Surrogate-model predictions

## θ-Al2O3, bismuth hopping between interstitial positions, 5+ charge state
ML-estimated r2SCAN results
migration barrier: 2.56 eV

## Si3N4 (P63/m), Cr migration by the interstitial mechanism, β-phase, charge 0
ML-HSE06 results
migration barrier: 0.46 eV

## La2O3 (P-3m1), Li migration by the vacancy mechanism, hexagonal, on La's site, paired with a vacancy of La, charge -5
ML-estimated r2SCAN results
migration barrier: 1.16 eV

## rutile TiO2, fluorine hopping between interstitial positions, 1+ charge state
ML-HSE06 results
migration barrier: 1.98 eV

## 3C-SiC, vacancy-assisted diffusion of substitutional bismuth on silicon sites, 2- charge state
surrogate r2SCAN results
migration barrier: 4.13 eV

## diamond-cubic C, vacancy-assisted diffusion of substitutional iron on carbon sites, 2+ charge state
ML-predicted HSE06 results
migration barrier: 8.66 eV

## GaAs, nickel hopping between interstitial positions, 2+ charge state
ML-HSE06 results
migration barrier: 0.7 eV

## ZrO2 (P42/nmc), Sn migration by the interstitial mechanism, tetragonal, charge 0
surrogate HSE06 results
migration barrier: 1.23 eV